C26H18Cl6AlN10S2 [No. 2] was studied in ML-HSE06 hybrid DFT, where its predicted band-gap energy equals 1.09 eV.
Within ML-DD-RSH-CAM with spin-orbit coupling, RbEuIn4I8 [P-1] is found to have a predicted band-gap energy of 2.41 eV.
HgCa3O4 [No. 51] was studied in ML-HSE06 hybrid DFT, where its predicted band-gap energy equals 2.05 eV.
Within ML-HSE06 hybrid DFT, NaBa3O2 [R3c] is found to have a predicted band-gap energy of 0.00 eV.
Within ML-HSE06 hybrid DFT, BiSr2Li3 [No. 166] is found to have a predicted band-gap energy of 0.00 eV.
C15H15Cl2NO4 [No. 2] was studied in ML-HSE06 hybrid DFT, where its predicted band-gap energy equals 3.59 eV.
Mg2KRb3Cl8 [No. 164] was studied in ML-HSE06 hybrid DFT, where its predicted band-gap energy equals 6.19 eV.
NbTaN2O2 [No. 160] was studied in ML-GW (G0W0 from r2SCAN), where its predicted band-gap energy equals 2.72 eV.
Mg3H4O [No. 156] was studied in ML-HSE06 hybrid DFT, where its predicted band-gap energy equals 5.12 eV.
Within ML-HSE06 hybrid DFT, AgSbS2 (silver antimony sulfide) [No. 12] is found to have a predicted band-gap energy of 1.33 eV.
MgSrBaSbP [No. 36] was studied in ML-HSE06 hybrid DFT, where its predicted band-gap energy equals 1.32 eV.
Within ML-HSE06 hybrid DFT, Sc4Si3 [No. 139] is found to have a predicted band-gap energy of 0.00 eV.